Estimates, from a fitted model

Columns: ML-estimated E_g [eV]; ML-estimated temperature of fusion [K]; ML-estimated highest phonon frequency [cm-1]; ML-estimated Debye temperature [K]
Ge$_{0.9}$Sn$_{0.1}$S: 1.51 817 336 259
NaTa$_{3}$(YbO$_{3}$)$_{4}$: 1.91 2021 774 402
Sc$_{2}$Te$_{2}$O$_{7}$: 3.94 1449 786 355
silver hafnium indium selenide Ag$_{2}$HfIn$_{2}$Se$_{6}$: 1.27 1122 239 173
K5ZrAs3: 1.20 1142 265 196
strontium titanium ruthenium oxide Sr$_{4}$TiRuO$_{8}$: 0.84 2025 705 458
barium palladium oxide BaPd$_{3}$O$_{4}$: 0.41 1674 585 352
TlSb$_{2}$S$_{4}$Cl: 1.86 755 358 173
S$_{2}$SeCl$_{2}$O$_{11}$: 4.17 328 1287 223
KF0.85H0.15: 8.68 979 464 312
ZnAgGeS$_{4}$: 2.70 1077 402 265
barium scandium indium telluride Ba$_{2}$ScInTe$_{5}$ (Cmc2$_{1}$): 1.23 1331 235 180
RbYGeS$_{4}$: 3.19 1277 433 226
TePBr: 1.84 526 388 158
Ga1.92Sn0.08O3: 4.94 1874 782 546
BeS$_{0.13}$Se$_{0.87}$: 3.87 2035 600 462
F$\bar{4}$3m GaAs$_{0.89}$Bi$_{0.11}$: 0.77 1214 270 309
LiVTeO6: 2.55 1040 897 471
barium cadmium platinum oxide Ba$_{3}$CdPtO$_{6}$: 2.47 1790 573 312
sodium cadmium sulfide Na$_{2}$Cd$_{2}$S$_{3}$: 2.68 1183 317 244
KSmSnSe₄: 1.88 1154 243 165
strontium beryllium tin telluride SrBeSnTe$_{4}$: 0.81 1130 430 170
CaAsO$_{3}$: 4.42 1332 847 395
indium tin oxide In$_{1.99}$Sn$_{0.01}$O$_{3}$: 3.32 2112 645 420
NaLaP$_{4}$O$_{12}$: 7.76 1191 1231 437
Y₄AlSbS₉: 2.14 1484 444 308
gallium copper nitride GaCuN$_{4}$: 2.53 779 1484 346
K2NbCuS3.9Se0.1: 2.71 1088 460 212
Pnma BaCuSO: 1.60 1329 599 265
Cd0.7Zn0.3S: 2.68 1590 319 246
praseodymium samarium technetium oxide Pr$_{0.02}$Sm$_{1.98}$Tc$_{2}$O$_{7}$ (Fd$\bar{3}$m): 1.27 2038 736 465
aluminum silver mercury sulfide AlAgHg$_{2}$S$_{4}$: 1.66 1157 452 193